According to ML-r2SCAN+rVV10 shifted to the HSE06 gap, CaAcTeIO4 [P21/m] has a Δn(λ → ∞) of 0.118.
According to ML-r2SCAN+U shifted to the HSE06 gap, Na3CuF6 [R-3] has a Δn(λ → ∞) of 0.0047.
According to ML-r2SCAN+rVV10 shifted to the HSE06 gap, Cs4Ac2ZrTiS8 [P3] has a Δn(λ → ∞) of 0.213.
At the ML-r2SCAN shifted to the HSE06 gap level, ordered Ge0.5Sn0.5ZnS2 [I-42m, tetragonal] shows a Δn(λ → ∞) of 0.064.
At the ML-r2SCAN+rVV10 shifted to the HSE06 gap level, nickel tellurite [P2_1/m, monoclinic] shows a Δn(λ → ∞) of 0.174.
At the ML-r2SCAN shifted to the HSE06 gap level, Sr12FeIr4Pt3O24 [C2/c, monoclinic] shows a Δn(λ → ∞) of 0.37.
According to ML-r2SCAN+rVV10 shifted to the HSE06 gap, Ba2Sb2O2Se3 [C2/m, monoclinic] has a Δn(λ → ∞) of 1.24.
According to ML-r2SCAN+rVV10 shifted to the HSE06 gap, Rb2TlI9Br12 [Cm, monoclinic] has a Δn(λ → ∞) of 0.77.
According to ML-r2SCAN+rVV10 shifted to the HSE06 gap, Cs2Ce2MgS6 [C2/m, monoclinic] has a Δn(λ → ∞) of 0.238.
According to ML-r2SCAN+U shifted to the HSE06 gap, Hf2(PO4)(P2O7) [P-1, triclinic] has a Δn(λ → ∞) of 0.067.
According to ML-r2SCAN+rVV10 shifted to the HSE06 gap, Cs5U3Nb2Cl30 [Cmc2_1, orthorhombic] has a Δn(λ → ∞) of 0.031.
At the ML-r2SCAN+rVV10 shifted to the HSE06 gap level, ScMg3Sb3 [P6_3/mmc, hexagonal] shows a Δn(λ → ∞) of 0.126.
According to ML-r2SCAN+rVV10 shifted to the HSE06 gap, NpTa2F12 [P-1, triclinic] has a Δn(λ → ∞) of 0.078.
At the ML-r2SCAN+rVV10 shifted to the HSE06 gap level, Li2Tl10Pb3Br18 [R-3] shows a Δn(λ → ∞) of 0.0169.
At the ML-r2SCAN shifted to the HSE06 gap level, MgB4O6Br2 [P-1, triclinic] shows a Δn(λ → ∞) of 0.116.
At the ML-r2SCAN+rVV10 shifted to the HSE06 gap level, ordered GaTe0.5S0.5 [Pnnm, orthorhombic] shows a Δn(λ → ∞) of 0.204.
According to ML-r2SCAN shifted to the HSE06 gap, NaNb13O33 [C2/m] has a Δn(λ → ∞) of 0.070.
According to ML-r2SCAN shifted to the HSE06 gap, CaMg2Ga2N4 [Cm, monoclinic] has a Δn(λ → ∞) of 0.054.
According to ML-r2SCAN+rVV10 shifted to the HSE06 gap, C21H30CuF6Cs [R3, rhombohedral] has a Δn(λ → ∞) of 0.0161.
At the ML-r2SCAN+U+rVV10 shifted to the HSE06 gap level, C12H24Ra2Cl2Br4NiO18 [P-1] shows a Δn(λ → ∞) of 0.131.
At the ML-r2SCAN+U shifted to the HSE06 gap level, Ba3CoRu2O9 [P-3m1, trigonal] shows a Δn(λ → ∞) of 0.0203.
At the ML-r2SCAN shifted to the HSE06 gap level, SrAgMgF6 [P4_2nm, tetragonal] shows a Δn(λ → ∞) of 0.056.
At the ML-r2SCAN+U+rVV10 shifted to the HSE06 gap level, ordered Cs0.5Na0.5Fe2Cl6 [P2/c, monoclinic] shows a Δn(λ → ∞) of 0.063.
At the ML-r2SCAN+rVV10 shifted to the HSE06 gap level, Al2GeTe [I-42d, tetragonal] shows a Δn(λ → ∞) of 0.0157.
According to ML-r2SCAN+rVV10 shifted to the HSE06 gap, Tl2Sc2NpS6 [P-6, hexagonal] has a Δn(λ → ∞) of 0.062.
At the ML-r2SCAN shifted to the HSE06 gap level, Cs2K4Rb6Ir3O12 [Imma, orthorhombic] shows a Δn(λ → ∞) of 0.170.
At the ML-r2SCAN+rVV10 shifted to the HSE06 gap level, C6H8N10 [P2_1/c, monoclinic] shows a Δn(λ → ∞) of 0.45.
At the ML-r2SCAN shifted to the HSE06 gap level, Rb2Zn2Co2S5 [P2_1, monoclinic] shows a Δn(λ → ∞) of 0.130.
According to ML-r2SCAN+rVV10 shifted to the HSE06 gap, CdH19C22IN4O7 [C2/c, monoclinic] has a Δn(λ → ∞) of 0.37.
At the ML-r2SCAN+rVV10 shifted to the HSE06 gap level, C10H12BrNTe4 [P-1, triclinic] shows a Δn(λ → ∞) of 0.85.
At the ML-r2SCAN shifted to the HSE06 gap level, magnesium silicon nitride [I-42d, tetragonal] shows a Δn(λ → ∞) of 0.0225.
At the ML-r2SCAN shifted to the HSE06 gap level, Dy4Bi8Se3O15 [R3, rhombohedral] shows a Δn(λ → ∞) of 0.052.